Approximate values from a learned model (not simulated directly).

We ran ML-r2SCAN+rVV10 on single-layer α-In2Se3 (tetrahedral In down) on a Mo (110) electrode and found that its unrelaxed W_sep is 5.17 J/m^2. When Rh (111) deposited on Li2SiO3 (100) (lithium metasilicate type) is calculated with ML-r2SCAN+rVV10 with HSE06 band edges, the n-type SBH is 3.65 eV. We ran ML-r2SCAN on ordered CoSn0.5Ge0.5 [Amm2] and found that its intrinsic resistivity at 300 K is 18.9 μΩ cm. We ran ML-r2SCAN+rVV10 on CuAu (101) deposited on Sc2Si2O7 (110) (thortveitite type) (remark: this method failed a lab check) and found that its reversible work per unit area to separate the interface into two free surfaces is 0.67 J/m^2. We ran ML-r2SCAN on Rh4Si [P4/nmm] and found that its bulk modulus B is 260 GPa. When Ga32Br68 glass is calculated with ML-r2SCAN+rVV10 (remark: a learned potential made the glass), the dens. is 4.43 g/cm³. When non-crystalline Ca59Fe27B14 is calculated with ML-r2SCAN (remark: a learned potential made the glass; the modulus is about 15% above a fully relaxed glass's), the elastic modulus (E) is 26.6 GPa. We ran ML-r2SCAN on ordered Sr0.5Ca0.5SnO3 [Pmc2_1] and found that its bulk modulus B is 162 GPa. We ran ML-r2SCAN on the (1 0 1) face of BaMg5Rh2 [C2/m] and found that its surface energy σ is 0.78 J/m^2. We ran ML-r2SCAN+rVV10 on C8H16N2O4 [P2_1] and found that its effective mass of electrons is 6.0 m₀. We ran ML-r2SCAN+U on Co2GeKO8 [I-4] and found that its formation energy is -1.04 eV per atom. We ran ML-r2SCAN on amorphous Si68Y25Ti7 oxynitride with 12% N (remark: a learned potential made the glass) and found that its ΔEf is -2.90 eV per atom. When single-layer SnSe on an Ag (111) electrode is calculated with ML-r2SCAN+rVV10 with HSE06 band edges (remark: this method failed a lab check), the n-type SBH is 0.69 eV. We ran ML-r2SCAN on the (0 1 0) face of Ba3PTl [C2/m] and found that its work function is 2.43 eV. We ran ML-r2SCAN+rVV10 on C5H13NO7 [P21] and found that its bulk modulus B is 22.4 GPa. When single-layer MoSi2N4 on a TaC (100) electrode is calculated with ML-r2SCAN+rVV10 with HSE06 band edges (remark: this method failed a lab check), the n-type SBH is 0.01 eV.